Surrogate-model predictions

| Compound | Space group | Case | Theory | Remark | Result |
|---|---|---|---|---|---|
| zinc-blende GaP | - | 1NN complex of one Se atom in place of a host P atom with one H atom in an interstitial position | ML-estimated HSE06 | shallow levels aren't counted | ε(+2/0) measured down from the conduction band edge 1.58 eV |
| alpha-quartz SiO2 | - | one B atom in place of a host Si atom directly beside the Te-on-O substitution | ML-HSE06 | shallow levels aren't counted | CBM-referenced depth of ε(+3/+1) 7.19 eV |
| rhombohedral perovskite LaAlO3 | - | substitutional tungsten on the aluminum sublattice beside a strontium atom occupying a lanthanum site | ML-predicted HSE06 | shallow levels aren't counted | +2/+1 transition level relative to the CBM (downward) 2.33 eV |
| α-Al2O3 | - | Ga replacing an O atom paired with a Li_Al substitution | ML-predicted HSE06 | shallow levels aren't counted | +4/+3 thermodynamic level below the CBM 6.69 eV |
| HfZrO4 | Pc | 1NN complex of an empty Hf lattice site with Zn on the Zr sublattice, an ordered alloy | ML-predicted HSE06 | shallow levels aren't counted | ε(-1/-2) measured down from the conduction band edge 4.08 eV |
| wurtzite AlN | - | La_Al-V_N pair | estimated HSE06 | shallow levels aren't counted | depth of the -1/-2 level below the CBM 0.34 eV |
| bixbyite indium(III) oxide | Ia-3 | vanadium in an interstitial position next to a lanthanum substitutional on indium | ML-predicted DFT-HSE06 | shallow levels aren't counted | (1+/2+) defect level below the bottom of the conduction band 0.28 eV |
| monoclinic HfO2 | - | nearest-neighbor pair of an extra, interstitial N atom and a missing Hf atom | surrogate HSE06 | shallow levels aren't counted | energy of the +1/-1 transition below the conduction band bottom 3.74 eV |